Estimates, from a fitted model

ML-estimated band gap energy [eV]
TlTb9Cd4Se18 1.78
Ba0.3Mn0.7P 0.35
Hg6NbS4Cl9 2.68
KP3O8 7.64
Dy2S5 2.02
AgFeS1.8Se0.2O8 2.10
FeBiPb2O6 1.54
CeAgSe2 1.45
RbLa0.8Er0.2S2 3.72
Fd-3m Co2Mn2O7 0.99
Ga3.98O12Si3Tm0.02 6.34
Cu2GeS2.1O0.9 1.76
Cu2BaGeS2Se2 2.24
Fe2.421Ho0.269Al0.19O4 1.97
Lu0.83Nd0.17VO4 3.65
Sn0.3Ca0.7Se 1.86
NaEuMo2O8 3.48
Sr3SiSe 0.94
C0.08GaN0.92 3.09
As6VSb3O25 3.20
ZnSr2SO6 5.57
Rb5Na6Fe11O22 2.62
Al2.1Ga0.9Si0.001P3 2.44
InSmBa2S5 2.85
Ga1.1Cu0.85Se2.15 1.59
RbNi4Al3O9 3.35
CsInTe3 1.29
HgInCsSe3 2.17
CoMnNd2Te6 0.16
SnLa2Se4 1.23
CeSbS2Cl2 2.03
Ca4P2S 1.92